Task: estimate the ML-r2SCAN with HSE06 band edges result for Au on Sr's site in Sr4NaAuO6 (space group Cmcm) (remark: further charges may be stable).
Answer: donor level (+/0) above Ev 0.93 eV

Q: What does ML-r2SCAN with HSE06 band edges give for Ba(Ag) in AgAs6Ba10P (space group P6_3/mmc, No. 194) (remark: further charges may be stable)?
A: The donor level (+/0) above Ev is 1.07 eV.

Task: estimate the ML-HSE06 hybrid DFT result for F(O) in Bi6O18TeTi3 (space group P1, No. 1) (remark: further charges may be stable).
Answer: donor level (+/0) above Ev 3.13 eV

Task: estimate the ML-r2SCAN+rVV10 with HSE06 band edges result for Al(i) in zinc aluminum telluride (space group I-4, No. 82) (remark: further charges may be stable).
Answer: donor level (+/0) above Ev 2.26 eV

Q: What does ML-DD-RSH-CAM give for Va(Se) in CaSe2Zn (space group P-4m2, No. 115) (remark: further charges may be stable)?
A: The donor level (+/0) above Ev is 2.39 eV.

Task: estimate the ML-HSE06 hybrid DFT result for F(Cs) in ordered Cs0.5Rb0.5SH (space group Pm, No. 6) (remark: further charges may be stable).
Answer: donor level (+/0) above Ev 0.92 eV

Q: What does ML-DD-RSH-CAM give for Li(Mg) in LaMg2N4Nb (space group Pmn2_1, No. 31) (remark: further charges may be stable)?
A: The donor level (+/0) above Ev is 0.48 eV.

Task: estimate the ML-r2SCAN with HSE06 band edges result for K on Ba's site in BaO (space group Fm-3m) (remark: further charges may be stable).
Answer: donor level (+/0) above Ev 0.06 eV

Task: estimate the ML-HSE06 hybrid DFT result for Mn(Hf) in ordered Hf0.25Ti0.75O2 (space group P-1, No. 2) (remark: further charges may be stable).
Answer: donor level (+/0) above Ev 0.42 eV

Q: What does ML-HSE06 hybrid DFT give for Tm(Au) in Au3Bi4La3 (space group I-43d, No. 220) (remark: further charges may be stable; 4f levels left out)?
A: The donor level (+/0) above Ev is 0.60 eV.

Q: What does ML-r2SCAN+rVV10 with HSE06 band edges give for Va(Se) in AlAsPRbSe6 (space group Pbca, No. 61) (remark: further charges may be stable)?
A: The donor level (+/0) above Ev is 0.50 eV.

Q: What does ML-r2SCAN+rVV10 with HSE06 band edges give for interstitial H in Sc2Te3 (space group Fddd) (remark: further charges may be stable)?
A: The donor level (+/0) above Ev is 0.46 eV.